Predictions of a model fitted to DFT for real and hypothetical materials:

formula, space group, case, functional, remark, result
AgIn2, "P4/mmm, tetragonal", "pair of Ag_In and In_Ag antisite defects, charge: 0", ML-r2SCAN, -, formation energy of a close antisite pair 0.6 eV
AgC4N3, "Ima2, orthorhombic", -, ML-r2SCAN and r2SCAN+rVV10, -, ε(0) 4.9
interface of InAs with In0.4375Al0.5625As0.5625Sb0.4375 grown on AlSb(110), -, -, ML-HSE06 with spin–orbit coupling, this method failed a lab check, electron barrier from the first layer into the second layer 0.8 eV
C2H6N2O2, P21/c, -, ML-r2SCAN, -, clamped-ion permittivity ε∞ computed with the r2SCAN functional 2.5
MgAl4(210) surface, "Pnma, orthorhombic", -, an ML model of the study of adsorption in HSE06+D4 (starting from r2SCAN's structures), -, H adsorption energy (HSE06+D4) -0.2 eV
Tm2O3/Si, -, -, ML-r2SCAN with hybrid band edges, a learned potential made the glass; this method failed a lab check; 4f levels left out, "conduction band offset (CBO, the insulator minus the semiconductor) 1.6 eV"
Ag8Au2Te5Br30, P-1, -, ML-r2SCAN and r2SCAN+rVV10, -, electronic part of the relative permittivity (εel) 5.8
Ti2Ni6Al, "P-3m1, trigonal", -, ML-r2SCAN, -, Drude plasma frequency 3.3 eV
Pnma ZrPtGe(001) on C2/m AlNbO4(110), -, -, ML-r2SCAN+rVV10 with HSE06 band edges, this method failed a lab check, φBn 0.9 eV
KTaN2, "C2/c, monoclinic", -, ML-HSE06, -, estimated Eg 3.2 eV
SrY6TlTe4, P2/c, (121) surface, an ML model of the study of adsorption in HSE06+D4 (starting from r2SCAN's structures), -, H adsorption energy (HSE06+D4) -1.0 eV
TiIr on α-Ga2O3(11-20), -, -, ML-r2SCAN with HSE06 band edges, this method failed a lab check, φBn 0.6 eV